# Values estimated by a neural network for known or invented materials (not calculations)

Compound & Space group & Case & Method & Remark & Deepest defect level measured from the nearest band edge [eV] \\
\hline
Al₄LiNa₃Te₈ & P-4, No. 81 & F in an interstitial position (Fᵢ) & ML-r2SCAN+rVV10, against HSE06's band edges & - & 0.66 \\
Ga₂Na₂O₂SSe & Pm, No. 6 & Ru in an interstitial position (Ruᵢ) & ML-r2SCAN, against HSE06's band edges & - & 1.26 \\
La2MgO2S2 & P-4m2 & N on S's site & ML-r2SCAN, against HSE06's band edges & - & 1.65 \\
Bi₂BrO₄Sm & P4/mmm, No. 123 & substitutional Se impurity at the Br site (Se_Br) & ML-r2SCAN, against HSE06's band edges & 4f levels left out & 0.87 \\
Ag3BS3 & C2/c & interstitial P & ML-r2SCAN+rVV10, against HSE06's band edges & - & 0.81 \\
Cu₂Mg₈PoTe₉ & P1, No. 1 & N in an interstitial position (Nᵢ) & ML-r2SCAN+rVV10, against HSE06's band edges & - & 0.79 \\
MgNbO₄ & P-1, No. 2 & substitutional Hf impurity at the Nb site (Hf_Nb) & ML-r2SCAN, against HSE06's band edges & - & 1.41 \\
CsS₂Sm & P6₃/mmc, No. 194 & substitutional P impurity at the S site (P_S) & ML-r2SCAN+rVV10, against HSE06's band edges & 4f levels left out & 1.39 \\
Cu₂HgS₄Sn & R3, No. 146 & Co in an interstitial position (Coᵢ) & ML-r2SCAN+rVV10, against HSE06's band edges & - & 0.197 \\
As₂Bi₄Se₃ & P-3m1, No. 164 & P in an interstitial position (Pᵢ) & ML-r2SCAN+rVV10, against HSE06's band edges & - & 0.173 \\
O₇Pa₂Pb₂ & Cmmm, No. 65 & H in an interstitial position (Hᵢ) & ML-r2SCAN, against HSE06's band edges & - & 0.63 \\
Ca₂P₂Se₆ & P2₁/c, No. 14 & substitutional Si impurity at the P site (Si_P) & ML-r2SCAN, against HSE06's band edges & - & 0.56 \\